These calculated values have been blurred a little, so none is exact.

Using approximate r2SCAN, we find that the E(−2/−4) - E$_{VBM}$ for a pair made of a B-for-Be substitution and H in an interstitial position (B$_{Be}$–H$_{i}$) in wurtzite BeO (P6$_{3}$mc) (remark: B_Be–H_i(-4) may not be converged) is 8.03 eV.
The short answer is that the approximate PBE0 E(+3/+2) - E$_{VBM}$ for a pair made of a Ga-for-Si substitution and a S-for-O substitution (Ga$_{Si}$–S$_{O}$) in α-quartz SiO$_{2}$ (P3$_{2}$21) (remark: Ga_Si–S_O(+3) has rearranged away from the named sites; Ga_Si–S_O(+3) may not be converged) is about 0.70 eV.
As for a pair made of a La-for-Hf substitution and a Nb-for-Hf substitution (La$_{Hf}$–Nb$_{Hf}$) in monoclinic HfO$_{2}$, the E(−1/−2) - E$_{VBM}$ with approximate HSE06 comes out at 4.49 eV.
Here the E(+1/0) - E$_{VBM}$ for a pair made of a Be-for-Al substitution and a Mg-for-Al substitution (Be$_{Al}$–Mg$_{Al}$) in 2H-AlN is given by approximate PBE0 as 0.36 eV.
This section concerns a pair made of an Al-for-Hf substitution and a La-for-Hf substitution (Al$_{Hf}$–La$_{Hf}$) in o-HfO$_{2}$ (Pca2$_{1}$) (remark: the host may rearrange around Al_Hf–La_Hf(+1); the host may rearrange around Al_Hf–La_Hf(0)), whose E(+1/0) - E$_{VBM}$ in approximate PBE0 is about 1.1 eV.
The table lists the approximate HSE06 E(−1/−2) - E$_{VBM}$ for C on O's site next to Sr on Hf's site in HfZrO4 (Pc, an ordered alloy) as about 3.62 eV.
Applied to a pair made of a Cl-for-O substitution and a Ga-for-Al substitution (Cl$_{O}$–Ga$_{Al}$) in sapphire (Al$_{2}$O$_{3}$), approximate r2SCAN gives the E(+2/+1) - E$_{VBM}$ as about -0.90 eV.
If you need the E(+2/0) - E$_{VBM}$ for a pair made of a Se-for-As substitution and a Te-for-As substitution (Se$_{As}$–Te$_{As}$) in zinc-blende GaAs (F$\bar{4}$3m) (remark: the host may rearrange around Se_As–Te_As(0); at or just beyond a band edge in HSE06), approximate HSE06 gives about 1.8 eV.
